# Surrogate-model predictions (not simulated directly)

Crystal & Space group & Functional & Absorption of a small sphere in water (400 to 700 nm) [μm²/μm³] \\
\hline
Au$_{2}$TiAl & Fm$\bar{3}$m & ML-r2SCAN & 13.0 \\
Sr$_{2}$Ta$_{2}$SbMo$_{3}$O$_{16}$ & P$\bar{3}$1m & ML-r2SCAN & 2.69 \\
Ca2PdAl3 & Pmm2 & ML-r2SCAN & 27.8 \\
Sr2AlFe15Pt & P4mm & ML-r2SCAN & 17.4 \\
Ca2Ru5Al9 & I4/mmm & ML-r2SCAN & 14.1 \\
Co$_{5}$Hf & P3m1 & ML-r2SCAN & 12.7 \\
YGaSbP & P4/mmm & ML-r²SCAN+rVV10 & 12.7 \\
Sr$_{2}$Ca$_{5}$Zn$_{2}$ & P4/mmm & ML-r2SCAN & 63.2 \\
Mg$_{9}$Zr$_{7}$Al$_{3}$Au$_{3}$ & P312 & ML-r2SCAN & 16.2 \\
Sr$_{2}$InBiN & P4/mmm & ML-r2SCAN & 16.1 \\
Y$_{2}$Au$_{4}$Ga$_{3}$Ag & P$\bar{4}$m2 & ML-r2SCAN & 26.2 \\
V$_{2}$RhPt & P4/mmm & ML-r2SCAN & 8.64 \\
Y$_{10}$Zr$_{5}$Sn$_{3}$P$_{12}$ & I4/m & ML-r2SCAN & 13.4 \\
SrZn$_{4}$Au$_{5}$ & P4/mmm & ML-r2SCAN & 15.9 \\
TbTi2InN & P4/mmm, No. 123 & ML-r2SCAN & 13.5 \\
Lu3PdO & Pnma & ML-r2SCAN & 24.6 \\
ordered TiIn$_{0.2}$Ga$_{0.8}$ & P4/mmm & ML-r2SCAN & 14.5 \\
SrYPt2Sc2 & P-3m1 & ML-r2SCAN & 25.8 \\
NaRhO$_{3}$ & R$\bar{3}$ & ML-r2SCAN & 12.7 \\
Sr$_{9}$CaAl$_{9}$As$_{3}$Au & Pmm2 & ML-r2SCAN & 16.5 \\
Ir2SiO6 & P21 & ML-r2SCAN & 11.4 \\
Mg$_{5}$Ag$_{6}$Au & Immm & ML-r2SCAN & 18.6 \\
NbPtGa & P$\bar{6}$m2 & ML-r2SCAN & 10.5 \\
Ta$_{5}$Mn$_{3}$In$_{2}$Pt$_{30}$ & Cmmm & ML-r2SCAN & 8.77 \\